Estimated by a model fitted to DFT

We ran surrogate r²SCAN+rVV10 on Fm-3m HoN(100) on P42/mnm MgSb2O6(100) and found that its ideal work of separation (W_sep) is 1.4 J m-2. We ran surrogate r²SCAN+rVV10 on BP (110) [F-43m] with a Ni2B (110) [I4/mcm] overlayer (remark: this method failed a lab check: work of separation) and found that its ideal work of separation (W_sep) is 3.1 J m-2. When P4/nmm LaOCl(001) on R-3m TlErS2(0001) is calculated with surrogate r²SCAN+rVV10, the ideal work of separation (W_sep) is 0.2 J m-2. We ran surrogate r²SCAN+rVV10 on BeO (10-10) [P6_3mc] with an YbSi2 (11-21) [P6/mmm] overlayer (remark: this method failed a lab check: work of separation) and found that its ideal work of separation (W_sep) is 0.9 J m-2. When P63/mmc Nb2AlC(10-10) on I4/mmm ZrH2(112) is calculated with surrogate r²SCAN+rVV10, the ideal work of separation (W_sep) is 1.7 J m-2. We ran surrogate r²SCAN+rVV10 on FeAl3Si2 (110) [Pbcn] with a Pt (111) [Fm-3m] overlayer and found that its ideal work of separation (W_sep) is 4.6 J m-2. We ran surrogate r²SCAN+rVV10 on Hf2Si (101) [I4/mcm] with a Cd (10-10) [P6_3/mmc] overlayer and found that its ideal work of separation (W_sep) is 2.3 J m-2. When I4/mcm TiSb2(101) on Fm-3m ScSe(100) is calculated with surrogate r²SCAN+rVV10, the ideal work of separation (W_sep) is 1 J m-2. When Mg2NF (001) [I4_1/amd] with a V2AlC (0001) [P6_3/mmc] overlayer is calculated with surrogate r²SCAN+rVV10 (remark: this method failed a lab check: work of separation), the ideal work of separation (W_sep) is 1.8 J m-2. When LaPd3 (100) [Pm-3m] with a PdTe (0001) [P6_3/mmc] overlayer is calculated with surrogate r²SCAN+rVV10, the ideal work of separation (W_sep) is 2.5 J m-2. We ran surrogate r²SCAN+rVV10 on HfB12 (110) [Fm-3m] with an Yb (110) [Fm-3m] overlayer and found that its ideal work of separation (W_sep) is 3.8 J m-2. When TlInTe2 (110) [I4/mcm] with a LiPd (0001) [P-6m2] overlayer is calculated with surrogate r²SCAN+rVV10 (remark: this method failed a lab check: work of separation), the ideal work of separation (W_sep) is 1.7 J m-2. We ran surrogate r²SCAN+rVV10 on YCu5 (10-10) [P6/mmm] with a TiSe (10-10) [P6_3/mmc] overlayer and found that its ideal work of separation (W_sep) is 1.7 J m-2. We ran surrogate r²SCAN+rVV10 on Au (110) [Fm-3m] with a TaSi2 (0001) [P6_422] overlayer and found that its ideal work of separation (W_sep) is 3 J m-2. When La2Pd2O5 (100) [P4_2/m] with a MgAl2C2 (0001) [P-3m1] overlayer is calculated with surrogate r²SCAN+rVV10, the ideal work of separation (W_sep) is 1.3 J m-2. We ran surrogate r²SCAN+rVV10 on the orthorhombic perovskite-structured CaSnO3 (001)/Cu (001) interface (remark: this method failed a lab check: a work of adhesion's change between two substrates) and found that its separation work is 1.5 J m-2. When FePt (100) [P4/mmm] with a TiAl (110) [P4/mmm] overlayer is calculated with surrogate r²SCAN+rVV10, the ideal work of separation (W_sep) is 4.8 J m-2. We ran surrogate r²SCAN+rVV10 on Zr5Si3 (10-11) [P6_3/mcm] with a La (0001) [P6_3/mmc] overlayer and found that its ideal work of separation (W_sep) is 2.6 J m-2. When SrPd5 (10-10) [P6/mmm] with an Y4C5 (010) [Pbam] overlayer is calculated with surrogate r²SCAN+rVV10, the ideal work of separation (W_sep) is 3.3 J m-2. We ran surrogate r²SCAN+rVV10 on Ti2C (111) [Fd-3m] with a CoGe (001) [C2/m] overlayer and found that its ideal work of separation (W_sep) is 4.5 J m-2. When PtTe2 (0001) [P-3m1] with a Zr2Se (100) [Pnnm] overlayer is calculated with surrogate r²SCAN+rVV10, the ideal work of separation (W_sep) is 1.1 J m-2. We ran surrogate r²SCAN+rVV10 on FeNi (001) [P4/mmm] with a Fe3Si (100) [Fm-3m] overlayer and found that its ideal work of separation (W_sep) is 5.3 J m-2. When KAuO2 (001) [Pmmm] with an YH2 (111) [Fm-3m] overlayer is calculated with surrogate r²SCAN+rVV10 (remark: this method failed a lab check: work of separation), the ideal work of separation (W_sep) is 0.1 J m-2. When NbP (001) [I4_1md] with a TaNi2 (001) [I4/mmm] overlayer is calculated with surrogate r²SCAN+rVV10, the ideal work of separation (W_sep) is 4.4 J m-2.